Learned estimates of DFT results for known or invented materials (not simulated directly):

an ML model of a learned potential gives amorphous Ta40Si35Y25 oxynitride with 21% N a density of 5.59 g/cm^3.

ML-r2SCAN+rVV10 with HSE06 band edges gives 1L-MoSe2 on a Ti(10-10) electrode (remark: this method failed a lab check) an n-type Schottky barrier of 0.98 eV.

ML-r2SCAN+rVV10 with HSE06 band edges gives Fm-3m Mg2Si(110) on F-43m GaAs(100), fit 2 a valence-band offset (Mg2Si minus GaAs) of 0.19 eV.

ML-r2SCAN+rVV10 predicts that 1L-BiOCl on a Ti3C2Cl2 electrode has a work per unit area to rigidly separate the interface of 0.21 J m⁻².

ML-r2SCAN+U predicts that CaTi4Al4Pt2Se12O4 in P-1, no. 2 (remark: without LO-TO splitting) has an ω_max(Γ) of 740 cm-1.

ML-DFT (r2SCAN) predicts that the neutral V_Ga defect in GaZr3N2 in P63/mmc, no. 194 (Ga-rich) has a defect formation energy of 3.07 eV.

ML-DFT (r2SCAN) predicts that Ca3Hg2Na2As4 in P-3m1, no. 164 (remark: without LO-TO splitting) has an ω_max(Γ) of 226 cm-1.

an ML model of a learned potential predicts that amorphous As95La5 oxynitride with 9% N has a density of 3.86 g/cm^3.

ML-r2SCAN+rVV10 predicts that ZnGa6SiAs2Se9 in P3m1 has a total (electronic + ionic) dielectric constant of 10.2.

ML-DFT (r2SCAN) predicts that a-FeNbNi (atomic ratio Fe:Nb:Ni = 76:16:8) (remark: a learned potential made the glass) has a density of 8.02 g/cm^3.

ML-DFT (r2SCAN) gives the neutral V_N defect in LiZr2N3 in Cmcm, no. 63 (N-rich) a defect formation energy of 2.61 eV.

ML-DFT (r2SCAN) predicts that Ba2IrNiIn4 in Amm2, no. 38 has a plasma energy ħω_p of 3.49 eV.

ML-DFT (r2SCAN) predicts that the neutral V_O defect in Zn4Bi6O13 in I-43m, no. 217 (O-rich) has a defect formation energy of 3.10 eV.

ML-DFT (r2SCAN) gives a dilute solid solution of cobalt in In in I4/mmm, no. 139 a heat of solution with respect to the pure elemental solute of 1.48 eV.

an ML model of the study of a defect (r2SCAN, against HSE06's band edges) gives the Pd_i defect in K2MgO2 in Ibam, no. 72 (remark: further charges may be stable) an E_f(defect) at EF = (EV + EC)/2 for the most favorable chemical potentials of 2.97 eV.

ML-DFT (r2SCAN) predicts that the (100) surface of Sc3MoSi3 in Pnma, no. 62 has a work function φ of 3.64 eV.

ML-r2SCAN+rVV10 gives CuS2Os in bilayer form (remark: this method failed a lab check) an interfacial work of separation of 0.427 J m⁻².

ML-r2SCAN+rVV10 predicts that bixbyite Lu2O3(110) with a monoclinic Zn3Mo2O9(101) overlayer (remark: this method failed a lab check) has a separation work of 1.38 J m⁻².

an ML model of a dielectric-dependent hybrid + spin-orbit coupling predicts that the junction between LaAlO3 and LaAl0.5Sc0.5O3 (substrate: NaTa0.25Nb0.75O3(001)) (remark: this method failed a lab check) has a conduction-band offset (LaAl0.5Sc0.5O3 minus LaAlO3) of 0.87 eV.

ML-r2SCAN+D3 gives amorphous As26Ge20Si18S36 (remark: a learned potential made the glass) a formation energy of -0.21 eV/atom.

ML-r2SCAN+U predicts that Rb2SrPbF6 in P21/c, no. 14 has a formation energy of -3.22 eV/atom.

ML-r2SCAN+rVV10 predicts that 1L-TiS3 on a Bi(0001) electrode has a work per unit area to rigidly separate the interface of 0.35 J m⁻².

ML-r2SCAN+rVV10 with HSE06 band edges predicts that the tetragonal PrOCl(001)/orthorhombic Sr2Sn(001) interface (remark: 4f levels left out) has a valence-band offset (PrOCl minus Sr2Sn) of -5.03 eV.

ML-hybrid DFT (HSE06) predicts that the F_S defect in wurtzite-kesterite Ag2ZnSiS4 (remark: further charges may be stable) has a charge-state transition level (0/-1) referenced to the VBM of 2.26 eV.

ML-r2SCAN+rVV10 gives Zr2Ag2Sn3Se8 in Cmmm, no. 65 a formation energy of -0.77 eV/atom.

ML-r2SCAN+rVV10 gives a Pd(111) coating on Ta2Si(101) (CuAl2 type) (remark: this method failed a lab check) an ideal work of separation (W_sep) of 4.88 J m⁻².

ML-DFT (r2SCAN) predicts that melt-quenched amorphous Hf27.8Sr8.3O63.9 (remark: a learned potential made the glass) has a static relative permittivity of 17.0.

ML-r2SCAN+rVV10 gives SbFeS4 in bilayer form (remark: this method failed a lab check) an interfacial work of separation of 0.301 J m⁻².

ML-r2SCAN with HSE06 band edges predicts that the Dy_Ba defect in Ba2Mg(BO3)2 in R-3m, no. 166 (remark: further charges may be stable; 4f levels left out) has a charge-state transition level (0/-1) referenced to the VBM of 5.29 eV.

ML-DFT (r2SCAN) predicts that Ca3Ga4Al4 in Immm, no. 71 has an αV/3 at 300 K of 16.0 ppm/°C.

ML-hybrid DFT (HSE06) predicts that ZnGeSe2 in R3m, no. 160 has an estimated E_gap of 1.52 eV.

ML-HSE06 + spin-orbit coupling gives In0.625Ga0.375As/Al0.0625Ga0.9375Sb on In0.25Al0.75As(001) (remark: this method failed a lab check) a valence-band offset (In0.625Ga0.375As minus Al0.0625Ga0.9375Sb) of -0.83 eV.